{"formula": "ZnO(000-1)/AuIn₂ interface", "xc": "ML-r²SCAN", "areal energy density of the interface [J/m2]": 0.97}
{"formula": "La3LuCo4O12", "sg": "R-3c", "case": "(10-11) surface, from the bulk band edges", "xc": "ML-HSE06", "IP [eV]": 5.76}
{"formula": "Ta₂AlC(0001) on top of GaS(0001)", "xc": "ML-r2SCAN+rVV10 with HSE06 band edges", "remark": "this method failed a lab check", "n-type Schottky barrier [eV]": 1.32}
{"formula": "ClGaB₂", "sg": "R-3m", "xc": "ML-r²SCAN", "estimated bandgap [eV]": 0.22}
{"formula": "non-crystalline La₀.₇₃Ta₀.₂₂Sc₀.₀₅O₁.₇₂", "xc": "ML-r²SCAN", "remark": "a learned potential made the glass", "energy of formation [eV atom⁻¹]": -3.37}
{"formula": "Zn3Cd4Se4S3", "sg": "I-4m2", "xc": "ML-r2SCAN+rVV10", "modulus of elasticity in shear [GPa]": 20.5}
{"formula": "Zn2As2O7", "sg": "C2/c", "case": "(111) surface", "xc": "ML-r²SCAN", "surface energy σ [J/m2]": 0.71}
{"formula": "Ca₇Sn₃P₂", "sg": "Cmmm", "xc": "ML-r²SCAN", "plasma frequency [eV]": 1.72}
{"formula": "NiZrO₃", "sg": "Cc", "xc": "ML-r²SCAN", "electronic part of the relative permittivity at the r²SCAN level": 5.22}
{"formula": "Zr₂FeCoB₆", "sg": "P-6m2", "xc": "ML-r2SCAN, quasi-harmonic to first order", "r²SCAN orientation-averaged coefficient of linear thermal expansion at 300 K [10⁻⁶/K]": 6.7}
{"formula": "RuSn₂S₅", "sg": "R3m", "xc": "ML-r2SCAN+rVV10", "estimated bandgap [eV]": 0.21}
{"formula": "Ag₂Sc₂TiS₆", "sg": "P-1", "xc": "ML-r²SCAN", "bulk elastic modulus [GPa]": 55}
{"formula": "Cs2RuOs(BN)6", "sg": "Fm-3m", "xc": "ML-r²SCAN", "electronic part of the relative permittivity at the r²SCAN level": 6.36}
{"formula": "RbCu₂Br₃", "sg": "Pnma", "xc": "ML-r2SCAN+rVV10", "effective mass (holes) [m_e]": 6.8}
{"formula": "non-crystalline Al₀.₅₁Si₀.₃₄Mg₀.₁₅O₁.₅₉", "xc": "ML-r²SCAN", "remark": "a learned potential made the glass", "energy of formation [eV atom⁻¹]": -3.02}
{"formula": "Ca₇Gd₂Np₇Zn₂Cd₁₄O₄₇", "sg": "P-1", "case": "F replacing O (F_{O})", "xc": "ML-DD-RSH-CAM", "remark": "further charges may be stable", "(+/0) donor level above the valence band [eV]": 2.57}